A fitted model's guesses for real and hypothetical materials (not simulated directly).

Calculations on the Sn_B defect in LaB3Se6 (P6_3/mmc, hexagonal) with ML-DD-RSH-CAM (remark: further charges may be stable) yield a (0/−) CTL above the VBM of 1.77 eV.
Calculations on orthorhombic perovskite BaTiO3(100) with a hexagonal YSi2(10-10) overlayer with ML-r2SCAN+rVV10 with HSE06 band edges (remark: this method failed a lab check) yield an n-type Schottky barrier of 0.33 eV.
With ML-r2SCAN+rVV10, we obtain for Y8VNi7Sn6Bi2 (F-43m, cubic) (300 K) a κL (isotopically pure) of 4.3 W/(m K).
Calculations on glassy scandium silicon yttrium oxynitride (Sc0.49Si0.48Y0.03O1.491N0.166) with an ML model of a learned potential yield a mass per unit volume of 3.16 g/cc.
With ML-r²SCAN, we obtain for GeCuAl (P6_3/mmc, hexagonal) a free-carrier plasma frequency of 7.57 eV.
With ML-r²SCAN, we obtain for LuCu2ScO4 (P-3m1, trigonal) (remark: without LO-TO splitting) an ω_max(Γ) of 732 1/cm.
Calculations on the Ru_P defect in In5GaB2As3P5 (Cc, monoclinic) (defect formation energy minimized over growth conditions) with ML-r2SCAN+rVV10 with HSE06 band edges (remark: further charges may be stable) yield a defect formation energy at mid-gap of 2.69 eV.
Calculations on an isolated Cu solute atom in palladium (Fm-3m, cubic) with ML-r²SCAN yield an enthalpy of dissolution of the solute from its elemental form of -0.19 eV.
Calculations on MgMnGe8Te10 (Cmcm) with ML-r²SCAN yield an electronic dielectric permittivity εel (r2SCAN meta-GGA) of 26.5.
With ML-r2SCAN with HSE06 band edges, we obtain for the interface between TaPd3 and AlP(001) (remark: this method failed a lab check) an n-type Schottky barrier of 0.76 eV.
With ML-r2SCAN+rVV10, we obtain for glassy Se0.54Sb0.28S0.18 (remark: a learned potential made the glass) a density (d) of 4.69 g/cc.
With an ML model of a learned potential, we obtain for glassy S0.46Te0.26Ge0.23As0.05 a mass per unit volume of 3.61 g/cc.
Calculations on Sr4Sb2O9 (P6_3/m, hexagonal) with ML-r²SCAN yield a low-frequency dielectric constant of 12.5.
Calculations on Sn4RhIn (F-43m, cubic) with ML-r²SCAN yield a G of 15.2 GPa.
Calculations on Y2ErFe6Os3B6 (R-3m) with ML-r²SCAN (remark: 4f levels left out) yield an estimated energy gap of 0.00 eV.
With ML-r²SCAN, we obtain for CoPt2 (P-3m1) a G of 93 GPa.
With ML-r2SCANh, we obtain for MgSb2Te6 (C2/c, monoclinic) a low-frequency dielectric constant of 32.1.
With ML-r²SCAN, we obtain for Cs2NaP3O9 (R3, rhombohedral) a G of 11.1 GPa.
With ML-r2SCAN, quasi-harmonic to first order, we obtain for Na7La8Ag9Sn4Hg (P-3m1, trigonal) an αV/3 at 300 K (r2SCAN) of 20.2 ppm/K.
With ML-r2SCAN with HSE06 band edges, we obtain for the Cl_O defect in calcium magnesium oxide (Pna2_1, orthorhombic) (remark: further charges may be stable) a (+/0) CTL above the VBM of 4.87 eV.
Calculations on the Hg0.1875Cd0.8125S0.875Te0.125–GaSb0.8125P0.1875 heterointerface, strained to InP (001) with ML-HSE06 + SOC (remark: this method failed a lab check) yield a conduction-band edge of GaP0.1875Sb0.8125 above that of Hg0.1875Cd0.8125S0.875Te0.125 of 0.87 eV.
With ML-r²SCAN, we obtain for Rh2Co2Sn (P4/mbm) a free-carrier plasma frequency of 4.04 eV.
With ML-r²SCAN, we obtain for a (010)-oriented yttrium(III) telluride surface (Fddd, orthorhombic) an E_vac − E_VBM of 5.21 eV.
Calculations on RaSiP2 (Pbca, orthorhombic) with ML-HSE06 yield a high-frequency dielectric constant of 8.1.
With ML-r²SCAN, we obtain for Ba3Y2InAs3O3 (P-4m2, tetragonal) a high-frequency dielectric constant of 7.24.
With ML-r2SCAN+rVV10, we obtain for Ca(HSO4)2 (P2_1/c, monoclinic) an electron band mass of 0.57 m0.
With ML-r²SCAN, we obtain for Ti6Al9CuTeRu4 (Cmcm, orthorhombic) a free-carrier plasma frequency of 2.04 eV.
With ML-r²SCAN, we obtain for Gd and Sc on each other's sites in GdSc3O6 (P212121) (charge: 0) a formation energy of a close antisite pair of 0.42 eV.
With ML-HSE06, we obtain for strontium orthotitanate (Pbca, orthorhombic) a high-frequency dielectric constant of 4.20.
Calculations on HfO2 with a largely disordered AlAu metal gate with ML-r²SCAN (remark: a learned potential made the glass; this method failed a lab check) yield a WF_eff of 3.64 eV.
Calculations on the Te_O defect in orthorhombic La2TiO5 with ML-r2SCAN with HSE06 band edges (remark: further charges may be stable) yield a (+/0) CTL above the VBM of 2.09 eV.
With ML-r²SCAN, we obtain for Ca26Y6Mg4Zr3 (R-3m) a mean linear CTE at 300 K of 16.0 ppm/K.